Estimated by a model fitted to DFT

| crystal | symmetry | case | functional | result |
|---|---|---|---|---|
| diamond cubic Si | Fd-3m | Ag on Si's site next to interstitial Fe | ML-estimated HSE | binding energy (Fermi energy at the valence band edge, energy released on pairing) 0.71 eV |
| β-Ga2O3 | - | arsenic–scandium defect pair (As(Ga)–Sc(Ga)) | surrogate HSE | binding energy (As(Ga)^{2+} + Sc(Ga)^{0} -> (As(Ga)–Sc(Ga))^{2+}, energy released on pairing) 0.1 eV |